These calculated values have been blurred a little, so none is exact

Hf migration by the interstitial mechanism in SrTiO3 (space group I4/mcm) (tetragonal, charge +3, unpaired electrons: 1) was studied in approximate DFT (r2SCAN), where its 3D migration energy barrier E_m equals 2.99 eV.
Cr_i diffusion in diamond-cubic Ge (space group Fd-3m) (q = +1, unpaired electrons: 5) was studied in approximate hybrid DFT (HSE06), where its 3D migration energy barrier E_m equals 0.83 eV.
Within approximate hybrid DFT (HSE06), Zn_i diffusion in zinc-blende GaP (space group F-43m) (q = +2) is found to have a 3D migration energy barrier E_m of 0.58 eV.
Br_i diffusion in 3C-SiC (space group F-43m) (q = +1) was studied in approximate hybrid DFT (HSE06) (remark: r2SCAN's barrier changed by -0.31 eV from the smaller supercell to the larger, so it may not be converged in the cell's size; In r2SCAN a form with the displaced host atom further from the guest, or the host further rearranged, lies up to 0.4 eV below the lowest compact form), where its 3D migration energy barrier E_m equals 1.56 eV.
Within approximate DFT (r2SCAN), Ar_i diffusion in hexagonal BN (space group P63/mmc) (q = 0) is found to have a (0 0 1) in-plane migration barrier of 0.38 eV.
N_i diffusion in zinc-blende ZnSe (space group F-43m) (q = +1, unpaired electrons: 2) was studied in approximate hybrid DFT (HSE06) (remark: If the spin changes on the way, to 0 unpaired electrons, the barrier in r2SCAN could be as low as 0.99 eV; If the spin changes on the way, to 0 unpaired electrons, the barrier in HSE06 could be as low as 1.06 eV; In r2SCAN, in the smaller cell, this record's own spin lies at only 0.99 eV at the highest saddle of the path with 0 unpaired electrons), where its 3D migration energy barrier E_m equals 1.38 eV.
Hf migration by the interstitial mechanism in ZrSiO4 (space group I41/amd) (zircon-type, charge +2) was studied in approximate DFT (r2SCAN) (remark: In r2SCAN a form with the displaced host atom further from the guest, or the host further rearranged, lies up to 0.1 eV below the lowest compact form), where its barrier to migration in the [0 0 1] direction equals 0.22 eV.
Within approximate DFT (r2SCAN), Ta migration by the interstitial mechanism in Al2O3 (space group R-3c) (corundum, charge +5) (remark: 1 of the search's elastic bands or relaxations gave no result, which could hide a lower path; In r2SCAN a form with the displaced host atom further from the guest, or the host further rearranged, lies up to 0.3 eV below the lowest compact form) is found to have a barrier to migration in the [0 0 1] direction of 4.9 eV.